A neutral copper vacancy (Vac_{Cu}) in VCuO₂ (space group C2) (copper-rich environment) was studied in ML-r²SCAN+U, where its formation enthalpy equals 0.24 eV.

the TiHfTe₄(101) surface (space group P2/m) was studied in an ML model of the study of adsorption in HSE06+D4 (starting from r²SCAN's structures), where its HSE06-D4 Ead of S equals -0.26 eV.